1L Bi$_2$Te$_3$ in contact with Y(0001) / ML-r2SCAN+rVV10 / ideal work of separation (unrelaxed) 3.52 J/m²
1L MoSe$_2$ in contact with AuIn$_2$(111) / ML-r2SCAN+rVV10 / ideal work of separation (unrelaxed) 0.44 J/m²
1L GaTe in contact with Zr(0001) / ML-r2SCAN+rVV10 / ideal work of separation (unrelaxed) 2.22 J/m²
1L WSSe (S side down) in contact with Y(10$\bar{1}$0) / ML-r2SCAN+rVV10 / ideal work of separation (unrelaxed) 2.60 J/m²
1L SnS in contact with NiAl(110) / ML-r2SCAN+rVV10 / ideal work of separation (unrelaxed) 1.08 J/m²
1L SnO in contact with Co(0001) / ML-r2SCAN+rVV10 / ideal work of separation (unrelaxed) 1.58 J/m²
1L PdS$_2$ in contact with Ga(010) / ML-r2SCAN+rVV10 / ideal work of separation (unrelaxed) 1.29 J/m²
monolayer ZrSe2 on Ir(100) / ML-r2SCAN+rVV10 / ideal work of separation (unrelaxed) 1.80 J/m²
monolayer MoS2 on ZrSiTe / ML-r2SCAN+rVV10 / ideal work of separation (unrelaxed) 0.29 J/m²
monolayer BiOBr on Bi(01-12) / ML-r2SCAN+rVV10 / ideal work of separation (unrelaxed) 0.25 J/m²
1L phosphorene in contact with Pt(100) / ML-r2SCAN+rVV10 / ideal work of separation (unrelaxed) 3.55 J/m²
1L Bi$_2$Te$_3$ in contact with Zn(0001) / ML-r2SCAN+rVV10 / ideal work of separation (unrelaxed) 0.45 J/m²
1L ZrSe$_3$ in contact with TaN(110) / ML-r2SCAN+rVV10 / ideal work of separation (unrelaxed) 3.84 J/m²
1L PbI$_2$ in contact with TaC(100) / ML-r2SCAN+rVV10 / ideal work of separation (unrelaxed) 0.36 J/m²
1L MoSSe (S side down) in contact with TaN(100) / ML-r2SCAN+rVV10 / ideal work of separation (unrelaxed) 1.75 J/m²
1L phosphorene in contact with Fe(110) / ML-r2SCAN+rVV10 / ideal work of separation (unrelaxed) 3.87 J/m²
monolayer MoSSe (Se side down) on Mo(110) / ML-r2SCAN+rVV10 / ideal work of separation (unrelaxed) 1.60 J/m²
1L ZrS$_3$ in contact with Nb$_2$CS$_2$ / ML-r2SCAN+rVV10 / ideal work of separation (unrelaxed) 0.29 J/m²
monolayer antimonene on Ag(100) / ML-r2SCAN+rVV10 / ideal work of separation (unrelaxed) 0.89 J/m²
monolayer PbI2 on Pd(111) / ML-r2SCAN+rVV10 / ideal work of separation (unrelaxed) 1.11 J/m²
1L ZrNCl in contact with RuAl(110) / ML-r2SCAN+rVV10 / ideal work of separation (unrelaxed) 0.37 J/m²
1L arsenene in contact with PdBi$_2$ / ML-r2SCAN+rVV10 / ideal work of separation (unrelaxed) 0.32 J/m²
1L HfS$_2$ in contact with IrO$_2$(110) / ML-r2SCAN+rVV10 / ideal work of separation (unrelaxed) 0.35 J/m²
1L WS$_2$ in contact with WSi$_2$(110) / ML-r2SCAN+rVV10 / ideal work of separation (unrelaxed) 0.69 J/m²
1L MoSi$_2$N$_4$ in contact with NbSe$_2$ / ML-r2SCAN+rVV10 / ideal work of separation (unrelaxed) 0.30 J/m²
1L GaSe in contact with Ir(100) / ML-r2SCAN+rVV10 / ideal work of separation (unrelaxed) 1.24 J/m²
monolayer WSSe (Se side down) on TaN(110) / ML-r2SCAN+rVV10 / ideal work of separation (unrelaxed) 1.15 J/m²
1L α-In$_2$Se$_3$ (tetrahedral In down) in contact with Ir(110) / ML-r2SCAN+rVV10 / ideal work of separation (unrelaxed) 2.73 J/m²
1L BiOBr in contact with Sn(101) / ML-r2SCAN+rVV10 / ideal work of separation (unrelaxed) 0.26 J/m²
1L PtTe$_2$ in contact with ZrSiTe / ML-r2SCAN+rVV10 / ideal work of separation (unrelaxed) 0.29 J/m²
1L arsenene in contact with Sn(101) / ML-r2SCAN+rVV10 / ideal work of separation (unrelaxed) 0.39 J/m²
1L GaTe in contact with PtTe$_2$ / ML-r2SCAN+rVV10 / ideal work of separation (unrelaxed) 0.24 J/m²